Task: estimate the ML-r2SCAN result for cubic La1 Pd2 (Fd-3m, #227).
Answer: vibrational free energy F_vib at T = 600 K -227 meV/atom

Q: What does ML-r2SCAN give for rhombohedral B3 Na1 Si1 (R-3m, #166)?
A: The vibrational free energy F_vib at T = 600 K is 11 meV/atom.

Task: estimate the ML-r2SCAN result for Y2N2S (Immm).
Answer: vibrational free energy F_vib at T = 600 K -70 meV/atom

Task: estimate the ML-r2SCAN result for tetragonal Mo1 Re1 Si4 (P4/mmm, #123).
Answer: vibrational free energy F_vib at T = 600 K -65 meV/atom